Properties predicted by machine learning for materials that may not exist (not first-principles results):

crystal; symmetry; method; mean free-carrier plasma frequency ω_pl [eV]
KFe2F6; F-43m; ML-r²SCAN, from the Fermi surface; 1.0